Surrogate-model predictions

Within ML-predicted r2SCAN+rVV10, a F4̄3m InP (110)/F4̄3m CuBr (110) stack is found to have a work of separation of 1.06 J/m².

P63/m Nb3S4(10-10) on I4/mcm W5Si3(100) was studied in ML-predicted r2SCAN+rVV10, where its work of separation equals 2.12 J/m².

Within ML-predicted r2SCAN+rVV10, a P4/mmm TiAl (101)/R3̄m RbDyS₂ (101̄4) stack (remark: this method failed a lab check: work of separation) is found to have a work of separation of 1.37 J/m².

Within ML-predicted r2SCAN+rVV10, P-62m Pd2Ge(10-10) on Fm-3m CdO(100) (remark: this method failed a lab check: work of separation) is found to have a work of separation of 1.76 J/m².

Within ML-predicted r2SCAN+rVV10, Pm-3m NbO(100) on I-4 Cu2ZnGeTe4(001) (remark: this method failed a lab check: work of separation) is found to have a work of separation of 2.48 J/m².

an I4/mmm Bi₂O₂Te (112)/R3̄m Sr₃P₂O₈ (011̄2) stack was studied in ML-predicted r2SCAN+rVV10, where its work of separation equals 1.24 J/m².

a R3̄m NaHoS₂ (101̄4)/Pa3̄ PtP₂ (100) stack was studied in ML-predicted r2SCAN+rVV10, where its work of separation equals 1.06 J/m².

a P6/mmm ZrB₂ (101̄1)/Im3̄m Ra (110) stack was studied in ML-predicted r2SCAN+rVV10, where its work of separation equals 1.58 J/m².

Within ML-predicted r2SCAN+rVV10, a P6/mmm ScB₂ (0001)/Fd3̄m Si (100) stack (remark: this method failed a lab check: work of separation) is found to have a work of separation of 3.43 J/m².

a P6₃/mmc Ru (101̄0)/P4/mmm FeNi (100) stack was studied in ML-predicted r2SCAN+rVV10, where its work of separation equals 4.83 J/m².

Within ML-predicted r2SCAN+rVV10, a Fd3̄m Si (111)/R3̄m Bi₂Te₂S (0001) stack is found to have a work of separation of 0.8 J/m².

Within ML-predicted r2SCAN+rVV10, a P6₃/mmc PtSn (101̄0)/P6₃mc GaN (112̄0) stack (remark: this method failed a lab check: work of separation) is found to have a work of separation of 1.41 J/m².